Formula & Space group & Case & Method & Remark & Result \\
\hline
Pnma P2O5(100) on P41212 SiO2(100) & - & - & ML-r2SCAN+rVV10 with HSE06 band edges & - & VBO (P$_2$O$_5$ − SiO$_2$) 0.21 eV \\
Pm-3m Ti3AlC(111) on R-3c AlF3(10-11) & - & - & ML-r2SCAN+rVV10 with HSE06 band edges & this method failed a lab check & n-type barrier height 3.14 eV \\
orthorhombic Ag2 Co1 Mg8 & Immm & - & ML-DFT-r2SCAN & - & predicted electronic band gap 0.00 eV \\
trigonal Cu3 Sr2(0001) & P$\bar{3}$m1 & - & ML-DFT-r2SCAN & - & E$_{vac}$ − E$_F$ 2.89 eV \\
tetragonal Ga2 La3 Mg15 Pt8 & I4 & - & ML-DFT-HSE06 & - & predicted electronic band gap 0.00 eV \\
TiS$_3$ monolayer in contact with Au(111) & - & - & ML-r2SCAN+rVV10 & - & unrelaxed interfacial cleavage energy 0.64 J/m2 \\
FeBr3 & R-3c & interstitial Br & ML-DFT-HSE06 & further charges may be stable & (0/−1) level relative to the valence band maximum 1.53 eV \\
orthorhombic As1 Cs1 S6 & Pmn2$_1$ & - & ML-r2SCAN+rVV10 & - & average electron effective mass 2.18 m0 \\
Fm$\bar{3}$m SrF$_2$(111)/P2$_1$2$_1$2$_1$ GeF$_2$(100) interface & - & - & ML-r2SCAN+rVV10 with HSE06 band edges & - & VBO (SrF$_2$ − GeF$_2$) -2.78 eV \\
Cu2CdGeSe4 & Pmn21 & - & ML-DFT-r2SCAN & - & ε$_∞$ (r2SCAN) 10.7 \\
Ia-3 Sc2O3(100) on F-43m GaP(100) & - & - & ML-r2SCAN+rVV10 & this method failed a lab check & separation work 1.60 J/m2 \\
amorphous Tm$_2$O$_3$/AlGaAs$_2$ interface & - & - & ML-r2SCAN with hybrid band edges & a learned potential made the glass; this method failed a lab check; 4f levels left out & CBO (Tm$_2$O$_3$ − AlGaAs$_2$) 1.11 eV \\
Cc Cu$_2$SiS$_3$(010)/P4$_2$/mnm MgF$_2$(101) interface, lattice match 2 & - & - & ML-r2SCAN+rVV10 with HSE06 band edges & - & VBO (Cu$_2$SiS$_3$ − MgF$_2$) 5.61 eV \\
orthorhombic Ba10 Hf2 S20 Zr3 & Pmc2$_1$ & point defect V$_{\mathrm{Zr}}^{0}$, Zr-rich regime & ML-r2SCAN+rVV10 & - & ΔE$_f$ 7.35 eV \\
R$\bar{3}$c NaNO$_3$(10$\bar{1}$1)/R$\bar{3}$c Al$_2$O$_3$(01$\bar{1}$2) interface, lattice match 3 & - & - & ML-r2SCAN+rVV10 with HSE06 band edges & - & VBO (NaNO$_3$ − Al$_2$O$_3$) -0.59 eV \\
rhombohedral Bi1 Nb1 O6 Rb2 & R3m & - & ML-DFT-r2SCAN & - & compression modulus 116 GPa \\